Estimates for ideal, clean interfaces

At the ML-r2SCAN+rVV10 level, a cubic YB₁₂ (110)/cubic Xe (110) stack (remark: this method failed a lab check: work of separation) shows a work per unit area to separate the interface into two free surfaces of 0.26 J/m².
At the ML-r2SCAN+rVV10 level, an orthorhombic CrB (010)/CsCl-type PrCd (110) stack shows a work per unit area to separate the interface into two free surfaces of 3.2 J/m².